Estimates, from a fitted model

# ML-estimated formation enthalpy [eV/atom]; ML-estimated bulk modulus [GPa]
NbF4 (I41/amd) -3.07, 37.2
ZnPr2 -0.24, 38.3
TaPd -0.34, 210
As0.76Bi1.24O3 -1.35, 41.0
MgAl2Ag -0.11, 73
NdCu3Se2BrO8 -1.41, 59
YbMo2 0.00, 147
Rb2Ge(ClF2)2 -2.52, 15.7